However they are worded, all statements below give machine-learned estimates of the named method's results, not calculations or measurements. Some random noise has been added.

Applied to the S–Ti complex (S_{O}–Ti_{Al}) in θ-aluminum oxide, ML-estimated HSE06 gives the E_b for neutral defects (energy cost of separating the pair) as about -0.37 eV.
Here the work of separation (relaxed separated slabs minus the joined interface, per unit area, with the impurity on its preferred side) for a layer of In(101) on a substrate of sinoite-type Si2N2O(010) with N at an areal density of 2.3 nm^-2 sandwiched between them (remark: this method failed its lab check) is given by ML-estimated r2SCAN+rVV10 as 1.9 J/m².
The relaxed separation work (lower of the values for leaving the impurity on the film or on the substrate) for TiN(001) on CrB-type NbB(010) with O at a dose of 4.8e14 cm^-2 where the two meet (remark: not checked against measurements), according to ML-estimated r²SCAN, is 0.9 J/m².
For a system consisting of a single Ge atom replacing Si sitting between the Cd film and the Si(110) surface (remark: an idealized interface), the ML-estimated r²SCAN segregation energy per dopant atom is 0.2 eV.
The ML-estimated r²SCAN segregation energy (final minus initial energy as the dopant leaves the semiconductor interior for the best interface site) for Cl at an interstitial site located at the Si(110)/Pt boundary (remark: an idealized interface) is -4.4 eV.
Note on N on Ge's site next to Ti on Ge's site in diamond-cubic Ge (Fd-3m): binding energy of the complex (> 0 is attractive) for neutral defects with ML-estimated HSE06 is 2.3 eV.
Our ML-estimated HSE06 estimate of the binding energy (positive if bound) for neutral defects for Se on O's site next to W on Sn's site in rutile SnO2 (P42/mnm) is 0.33 eV.
